ML estimates

We ran ML-r2SCAN meta-GGA on Ca12Cd4Se15Te3Zn2 in No. 1 and found that its mean lattice thermal conductivity with one isotope of each element at 300 K by the Boltzmann equation in r2SCAN is 1.65 W/(m K). We ran ML-r2SCAN meta-GGA on NaBiTe2 in I41/amd and found that its electronic permittivity is 23.9. We ran ML-r2SCAN meta-GGA on the (104) surface of Ca9InGa3 in P-4m2 and found that its work function is 2.99 eV. We ran ML-r2SCAN+rVV10 with HSE06 band edges on the NiSb(10-11)/Ca3VN3(010) contact (remark: this method failed a lab check) and found that its electron barrier is 1.00 eV.